| Compound | Space group | Case | Method | Remark | Result |
|---|---|---|---|---|---|
| KBi2CuS4 | Cmc21 | Tb on Bi's site, in the growth that favours it most | ML-r2SCAN with HSE06 band edges | further charges may be stable | defect formation energy at mid-gap 0.27 eV |
| Ba4CaNi2O6(CO3) | Amm2 | - | ML-r2SCAN+U+rVV10 | - | ΔH_f -2.44 eV/atom |
| interface between V3Rh and BAs(001) | - | - | ML-r2SCAN | - | interface energy per unit area 1.21 J m-2 |
| Ba2CaCrN4 | Pmmn | barium on the chromium site, in the growth that favours it most | ML-r2SCAN with HSE06 band edges | further charges may be stable | defect formation energy at mid-gap 4.46 eV |
| monoclinic SrNb2O6(010)/cubic PbTe(110) interface, lattice match 3 | - | - | ML-r2SCAN+rVV10 | this method failed a lab check | work of interfacial separation 0.44 J m-2 |
| ThGeC | P21/m | - | ML-r2SCAN | - | compression modulus 103 GPa |
| amorphous Sb57Y33B10 oxynitride with 23% N | - | - | ML-r2SCAN+rVV10 | a learned potential made the glass | elastic modulus 73 GPa |
| K4W3Mo3O20 | P21/m | - | ML-r2SCAN+U+rVV10 | - | compression modulus 44.0 GPa |
| AgBiTiS4 | Imma | - | ML-r2SCAN | - | electron effective mass 0.72 m_0 |
| La(BH4)3 | Fm-3c | vacancy on the hydrogen sublattice | ML-HSE06 | further charges may be stable | (+/0) level relative to the valence band maximum 3.48 eV |
| thallium cobaltinitrite (Tl3Co(NO2)6) | Fm-3 | - | ML-r2SCAN+U | without LO-TO splitting | top zone-centre optical mode 1447 cm-1 |
| BaSmNiFeO6 | P21 | - | ML-r2SCAN+U | - | compression modulus 156 GPa |